Machine-learning estimates, not calculations

{"formula": "Fm-3m Ir(110) on Cmcm HfSi2(021)", "xc": "ML-r2SCAN+rVV10", "work of separation [J/m²]": 5.1}
{"formula": "YGe₃(021) on MgO₂H₂(0001)", "xc": "ML-r2SCAN+rVV10", "remark": "this method failed a lab check: work of separation", "work of separation [J/m²]": 0.4}